# Predictions of a model fitted to DFT for possibly hypothetical materials (not calculations)

| formula | space group | theory | hole mass [m_e] |
|---|---|---|---|
| Cu₂CoScO₅ | P2₁ | ML-r2SCAN | 5 |
| AgPaH6 | C2/m | ML-r2SCAN+rVV10 | 0.6 |
| ordered K₀.₅Rb₁.₅In₂TeO₃ | I4/mcm | ML-r2SCAN+rVV10 | 1.6 |
| MgCd₂F₆ | R3̄ | ML-r2SCAN+U | 6 |